Meanwhile, the ML-estimated θ_D of As₂Si₂B is 490 K.
Meanwhile, the ML-estimated θ_D of Ga₀.₂₅B₀.₇₅N is 1100 K.
Meanwhile, the ML-estimated longitudinal sound velocity v_L of Cu₂.₈Ag₀.₂SbSe₄ is 4.06 km/s.
Meanwhile, the ML-estimated workfunction of orthorhombic Al₂Co (Cmce) is 4.4 eV.
Meanwhile, the ML-estimated bulk modulus of CoH₂NO₅ is 40.1 gigapascals.
Meanwhile, the ML-estimated c lattice parameter of tetragonal SrTi₀.₁₄Zr₀.₈₆O₃ (I4/mcm) is 1.030 nm.
Meanwhile, the ML-estimated thermal conductivity of CuCeSCl₂ is 0.88 W m⁻¹ K⁻¹.
Meanwhile, the ML-estimated elastic constant C11 of Cd₃Bi₂Si₃O₁₂ is 140 gigapascals.